Properties predicted by machine learning for real and hypothetical materials (not simulated directly):

Crystal & Symmetry & Functional & Result \\
\hline
AuK₅Se₈ & C2 & ML-HSE06 & estimated band gap 1.63 eV \\
SrAgCuGeS₄ & C2/c & ML-r²SCAN+rVV10 & mean lattice thermal conductivity with one isotope of each element at 300 K by the Boltzmann equation in r2SCAN 0.86 W/(m K) \\